ML-r²SCAN predicts that tetragonal GaB8Pd9Pt3Au3 in P4/mmm has a permittivity at 633 nm (ε2) of 18.8. ML-r²SCAN gives Sr4Au in Pm-3m a permittivity at 633 nm (ε2) of 6.2. ML-r²SCAN predicts that hexagonal Mn5Si10Ir15Ru6 in P-6m2 has a permittivity at 633 nm (ε2) of 23.8. ML-r²SCAN predicts that monoclinic In3PtSi2 in Pm has a permittivity at 633 nm (ε2) of 26.5. ML-r²SCAN predicts that tetragonal MgOs2Ni2 in I4/mmm has a permittivity at 633 nm (ε2) of 32.4. ML-r²SCAN gives trigonal NbNi2P2 in P-3m1 a permittivity at 633 nm (ε2) of 18.7. ML-r²SCAN predicts that tetragonal MnFeIr4Ga2 in P4/mmm has a permittivity at 633 nm (ε2) of 22.4. ML-r²SCAN gives hexagonal BaRu in P6_3/mmc a permittivity at 633 nm (ε2) of 13.5. ML-r²SCAN gives tetragonal Hf2Nb2Ti in I4/mmm a permittivity at 633 nm (ε2) of 16.2. ML-r²SCAN predicts that Re4Co3Ru in P-6m2 has a permittivity at 633 nm (ε2) of 40.4. ML-r²SCAN gives tetragonal VIr16Pt2W3 in P4_2/mmc a permittivity at 633 nm (ε2) of 42.5. ML-r²SCAN gives orthorhombic TaRh6Sb5 in Immm a permittivity at 633 nm (ε2) of 22.8. ML-r²SCAN predicts that LaY2CaC in P4/mmm has a permittivity at 633 nm (ε2) of 13.4. ML-r²SCAN predicts that tetragonal Sc4SnS3 in I4/mmm has a permittivity at 633 nm (ε2) of 10.9. ML-r²SCAN predicts that tetragonal Ti2AgAs3 in P-4m2 has a permittivity at 633 nm (ε2) of 19.8. ML-r²SCAN predicts that SrZnZr in P3m1 has a permittivity at 633 nm (ε2) of 16.3. ML-r²SCAN gives trigonal CoMgSb2 in P-3m1 a permittivity at 633 nm (ε2) of 17.6. ML-r²SCAN predicts that orthorhombic SrCuSi2 in Cmcm has a permittivity at 633 nm (ε2) of 13.0. ML-r²SCAN gives monoclinic NiAgAu in C2/m a permittivity at 633 nm (ε2) of 17.8. ML-r²SCAN predicts that tetragonal ZrLa2Zn in P4/mmm has a permittivity at 633 nm (ε2) of 22.8. ML-r²SCAN gives V4CN3 in P2/c a permittivity at 633 nm (ε2) of 20.6. ML-r²SCAN gives tetragonal Sr2Pd3AuAs4 in P-4m2 a permittivity at 633 nm (ε2) of 8.6. ML-r²SCAN gives Al6TcIr3Rh16 in Pmmm a permittivity at 633 nm (ε2) of 33.9. ML-r²SCAN predicts that Y2ZnCu in Amm2 has a permittivity at 633 nm (ε2) of 11.7.